Values estimated by a neural network for materials that may not exist (not first-principles results)

Compound, Symmetry, Theory, Result
Y-Sn compound YSn4, Imma, ML-DFT-r2SCAN, resistivity at 300 K 34.1 μΩ cm
Th2AlCuRhAu, Cm, ML-DFT-r2SCAN, bulk modulus 114 GPa